According to ML-r²SCAN, PmYCrB3O9 [Pc] has an average energy of the polar longitudinal-optic modes of 62.5 meV.
At the ML-r2SCAN+rVV10 level, Ba2CaSnSe5 [Cmc21] shows a spin-orbit-corrected cohesive energy E_coh of 4.27 eV/atom.
According to ML-r²SCAN, Na2CuGaO3S [C2221] (absolute temperature 300 K) has an ω at 90% κph accumulation of 184 1/cm.
According to ML-r2SCAN+rVV10, SrCaMgBi2 [Cmc21] has an energy spacing of the two uppermost valence bands of 0.283 eV.